These calculated values have been blurred a little, so none is exact

| formula | system | method | remark | migration energy barrier Em parallel to the (0 0 1) plane [eV] |
|---|---|---|---|---|
| bulk 2H-tungsten(IV) selenide | diffusion of interstitial vanadium, charge state +2, unpaired electrons: 3 | approximate DFT-r2SCAN | r2SCAN's barrier changed by -0.15 eV from the smaller supercell to the larger, so it may not be converged in the cell's size; In r2SCAN, at the lowest form or the saddle, the supercell's whole layers have slid past each other by 0.3 Å, which one atom in a real crystal can't cause, so the real barrier may differ | 1.54 |